formula  functional  remark  barrier height for holes going from the first layer to the second layer [eV]
interface of InAlN (12.5% In) with AlGaN (12.5% Al) on a (10−10) Al0.1875Ga0.8125N substrate  ML-HSE06+SOC  this method failed a lab check  -0.40
interface of SiGe (96.875% Ge) with InAlAs (43.75% In) on a (110) Ge substrate  ML-HSE06+SOC  this method failed a lab check  0.70